Surrogate-model predictions

1. rhombohedral CuGaO2(01-12) with an orthorhombic Ti9Se2(010) overlayer: ML-estimated r²SCAN+rVV10 (remark: this method failed a lab check: work of separation) work of separation 1.59 J/m²
2. rhombohedral MgB9N(0001) with a CuAu-type NbIr(101) overlayer: ML-estimated r²SCAN+rVV10 (remark: this method failed a lab check: work of separation) work of separation 5 J/m²